Surrogate-model predictions (not first-principles results).

Calculations on LaMg2Ru [Cmcm] with ML-r2SCAN yield a bulk modulus of 55 GPa. Calculations on RbSbO3 [Cmcm] with ML-r2SCAN yield a shear modulus of 45.5 GPa. Calculations on Ni3Ru on top of amorphous ZrO2 with ML-r2SCAN (remark: a learned potential made the glass; this method failed a lab check) yield an effective work function of 4.41 eV. With ML-r2SCAN, we obtain for the (102) CdMgGe2As4 surface [I-42m] a surface energy of 0.60 J/m2.